Na2La2Ag(BSe3)3 (Amm2) by ML-DFT-r2SCAN => enthalpy of formation -1.0 eV per atom
Re(0001)/ZnTiO₃(0001) interface by ML-r2SCAN+rVV10 with HSE06 band edges => electron injection barrier 1.6 eV
CuPd(110)/Li₃PO₄(010) interface by ML-r2SCAN+rVV10 with HSE06 band edges => electron injection barrier 4.6 eV
tetragonal C₂₉H₃₂N₄O₄ (I4̄, No. 82) by ML-r2SCAN+rVV10 => hole mass 16 mₑ
monolayer WSSe (Se side down) on Ru(10-11) by ML-r2SCAN+rVV10 => energy per unit area to separate the interface into unrelaxed slabs 1.3 J/m²
triclinic Fe₂LaO₃S₄Ta (P1, No. 1), (011) slab by ML-r2SCAN+U => IP 6.2 eV
a-Al₀.₅₇Ga₀.₃₆Sr₀.₀₇O₁.₂₇₆N₀.₁₂₆ by ML-DFT-r2SCAN (remark: a learned potential made the glass) => estimated Eg including tail states 3.1 eV
TaCr₂ on top of β-Ga₂O₃(010) by ML-r2SCAN with HSE06 band edges (remark: this method failed a lab check) => electron injection barrier 0.3 eV
orthorhombic Cu₅Y₆ (Immm, No. 71) by ML-DFT-r2SCAN => bare plasma frequency ωpl 3.3 eV
tetragonal HfO₄Sn (I4₁/amd, No. 141), tin-site vacancy, in the growth that favours it most by ML-r2SCAN with HSE06 band edges (remark: further charges may be stable) => formation energy for EF in the middle of the band gap 5.3 eV
single-layer ZrNCl on a VN(100) electrode by ML-r2SCAN+rVV10 with HSE06 band edges (remark: this method failed a lab check) => electron injection barrier 0.1 eV
MgBeCd4Te6 (C2) by ML-DFT-r2SCAN (remark: without LO-TO splitting) => ω_max(Γ) 415 cm^-1
tetragonal C₅N₄ (I4̄, No. 82) by ML-DFT (LDA) => enthalpy of formation 0.0 eV per atom
Ba4Sr6Y3Ta2Ag5O30 (P21/c) by ML-r2SCAN+U => hole mass 4 mₑ
Na(110)/brookite-structured TiO₂(001) interface by ML-r2SCAN+rVV10 (remark: this method failed a lab check) => reversible work per unit area to separate the interface into two free surfaces 1.2 J/m²
a-(Al₂O₃)₀.₃₁₆(SiO₂)₀.₅₉₂(TiO₂)₀.₀₉₂ by ML-r2SCAN with HSE06's shift (remark: a learned potential made the glass; this method failed a lab check) => estimated Tauc gap 4.5 eV